Machine-learning estimates, not calculations

surrogate r²SCAN+rVV10 predicts that TiW (110) [bcc (110)] deposited on V₅Si₃ (110) has an ideal work of separation of 4.9 J/m^2.
surrogate r²SCAN+rVV10 gives the B-type pentoxide-structured Ta₂O₅ (100)/Mg (0001) interface (remark: this method failed a lab check: a work of adhesion's change between two substrates) an ideal work of separation of 0.9 J/m^2.
surrogate r²SCAN+rVV10 gives Pbcn V2C(010) on Pm-3n Nb3Au(110) an ideal work of separation of 5.1 J/m^2.
surrogate r²SCAN+rVV10 predicts that ZrGe (110) deposited on Ba₃SnO (110) has an ideal work of separation of 1.4 J/m^2.
surrogate r²SCAN+rVV10 predicts that TmTl (111) deposited on PtIn₂ (110) has an ideal work of separation of 2.2 J/m^2.
surrogate r²SCAN+rVV10 gives the rutile-structured SnO₂ (101)/Fe (110) interface (remark: this method failed a lab check: a work of adhesion's change between two substrates) an ideal work of separation of 2.9 J/m^2.
surrogate r²SCAN+rVV10 gives Fm-3m LaMg3(110) on Immm Ti3B4(001) an ideal work of separation of 2.2 J/m^2.
surrogate r²SCAN+rVV10 predicts that LaMg (110) deposited on NbIr (110) has an ideal work of separation of 3 J/m^2.